Machine-learning estimates, not calculations

Calculations on the MnPt (001) (P4/mmm)/ZrO<sub>2</sub> (100) (P4<sub>2</sub>/nmc) interface with ML-estimated r2SCAN+rVV10 (remark: this method failed a lab check: work of separation) yield a work of separation of 1.58 J/m². With ML-estimated r2SCAN+rVV10, we obtain for the Ag (110) (Fm-3m)/W (110) (Im-3m) interface a work of separation of 2.85 J/m². With ML-estimated r2SCAN+rVV10, we obtain for P63/mmc Ru(10-11) on Im-3m Cr(110) a work of separation of 5.21 J/m². Calculations on Pnma Co2Si(001) on P4/nmm ZrS(001) with ML-estimated r2SCAN+rVV10 yield a work of separation of 2.26 J/m². Calculations on P4/mmm MnAl(201) on Pnma Ni2Si(101) with ML-estimated r2SCAN+rVV10 yield a work of separation of 3.68 J/m². Calculations on Fm-3m KBr(100) on Cmc21 K2Se3(110) with ML-estimated r2SCAN+rVV10 yield a work of separation of 0.19 J/m². With ML-estimated r2SCAN+rVV10, we obtain for the BaNbO<sub>3</sub> (100) (Pm-3m)/ZnGa<sub>2</sub>O<sub>4</sub> (100) (Fd-3m) interface (remark: this method failed a lab check: work of separation) a work of separation of 3.13 J/m². With ML-estimated r2SCAN+rVV10, we obtain for P63/mmc Ti2AlN(0001) on P42/nmc HfO2(001) (remark: this method failed a lab check: work of separation) a work of separation of 2.91 J/m².